Hf4CuSi4 (C2/m), (20-1) surface by ML-r2SCAN -> surface formation energy 2.0 J m⁻²
KCuAl2S4(1 0 3) surface (I-42m) by ML-r²SCAN+rVV10 -> surface formation energy 0.6 J m⁻²
CuMo2O6(1 0 1) surface (P42/mnm) by ML-r2SCAN -> surface formation energy 0.6 J m⁻²
BaRhCu(1 0 0) surface (Imma) by ML-PBEsol -> surface formation energy 0.8 J m⁻²